Machine-learning estimates, not calculations

monoclinic HfO2, Ni_i defect with the Fe_i defect as its nearest neighbour by surrogate HSE06 (remark: shallow levels aren't counted) -> transition level above valence band (+2/+1) 3.02 eV
4H-SiC, O-on-Si substitution and the Cl_C substitutional defect on neighbouring sites by ML-estimated HSE06 (remark: shallow levels aren't counted) -> +1/0 thermodynamic level (from VBM) 2.4 eV
rutile SnO2, single Ba atom replacing Sn directly beside Ga on the Sn sublattice by ML-HSE06 (remark: shallow levels aren't counted) -> thermodynamic charge transition level (+1/0) from the valence band 0.52 eV
alpha-quartz SiO2 [P3221], S at a site normally held by O next to F at an interstitial site by ML-predicted HSE06 (remark: shallow levels aren't counted) -> 0/-1 charge-state transition energy above the VBM 3.44 eV
β-Si3N4, Li on the Si sublattice immediately neighbouring the Al-on-Si substitution by ML-HSE06 (remark: shallow levels aren't counted) -> ε(-1/-2) referenced to the valence band edge 1.59 eV
Hf0.5Zr0.5O2 in hafnia's polar orthorhombic form, with Hf and Zr in alternate (001) planes, In-on-Zr substitution immediately neighbouring In at a site normally held by Zr by ML-HSE06 (remark: shallow levels aren't counted) -> ε(0/-2) above the valence band maximum 1.19 eV
bixbyite In2O3, complex of a single Ga atom replacing In and interstitial Cl at nearest-neighbour separation by ML-predicted HSE06 (remark: shallow levels aren't counted) -> ε(+2/+1) − E_V 0.14 eV
bixbyite Sc2O3, Zr substituting for Sc in the first coordination shell of substitutional P on the Sc site by ML-predicted HSE06 (remark: shallow levels aren't counted) -> transition level above valence band (+1/-1) 4.58 eV
diamond-cubic Ge [Fd-3m], Bi_Ge-Se_Ge complex by ML-estimated HSE06 (remark: shallow levels aren't counted) -> +2/+1 thermodynamic level (from VBM) 0.18 eV
α-Al2O3 [R-3c], Cu interstitial beside C on the O site by ML-estimated HSE06 (remark: shallow levels aren't counted) -> transition level for +6/+5 relative to the VBM 0.63 eV
wurtzite ZnO, Na on Zn's site next to interstitial N by ML-HSE06 (remark: shallow levels aren't counted) -> 0/-1 charge-state transition energy above the VBM 1.74 eV
silicon, Pd occupying one Si site as a nearest neighbour of Ag on the Si sublattice by ML-HSE06 (remark: shallow levels aren't counted) -> thermodynamic 0/-1 level above the valence band 0.62 eV